Estimates from a network trained on simulations for possibly hypothetical materials (not first-principles results).

Q: What does ML-r²SCAN+rVV10 give for amorphous ZrO₂-Ta₂O₅-BaO (molar ratio 67.1:24.2:8.7) (remark: a learned potential made the glass)?
A: The Young's modulus (Y) is 109 GPa.

Task: estimate the ML-r²SCAN+rVV10 result for amorphous SiO₂-ZrO₂-CaO (molar ratio 50:31:19) (remark: a learned potential made the glass).
Answer: Young's modulus (Y) 82 GPa

Task: estimate the ML-r²SCAN+rVV10 result for amorphous As7S80Se13 (remark: a learned potential made the glass).
Answer: Young's modulus (Y) 11 GPa

Q: What does ML-r²SCAN+rVV10 give for amorphous Si₀.₉₁Zr₀.₀₉O₀.₆₃N₀.₉₁ (remark: a learned potential made the glass)?
A: The Young's modulus (Y) is 174 GPa.

Task: estimate the ML-r²SCAN+rVV10 result for amorphous Hf₀.₉₆La₀.₀₄O₀.₉₅N₀.₆₉ (remark: a learned potential made the glass).
Answer: Young's modulus (Y) 160 GPa

Q: What does ML-r²SCAN+rVV10 give for amorphous Se₆₈Sb₂₂As₁₀ (remark: a learned potential made the glass)?
A: The Young's modulus (Y) is 18 GPa.

Task: estimate the ML-r²SCAN+rVV10 result for amorphous Si79C15H6 at 2.175 g/cm³ (remark: a learned potential made the glass).
Answer: Young's modulus (Y) 110 GPa

Q: What does ML-r²SCAN+rVV10 give for amorphous Ta46Si24Al18Ni12 oxide (remark: a learned potential made the glass)?
A: The Young's modulus (Y) is 85 GPa.